# Machine-learning estimates for known or invented materials (not simulated directly)

crystal; space group; system; theory; remark; transition level above valence band (+1/0) [eV]
monoclinic tantalum pentoxide; Cm; vanadium dopant on a tantalum site; ML-HSE06 hybrid DFT; further charges may be stable; 0.85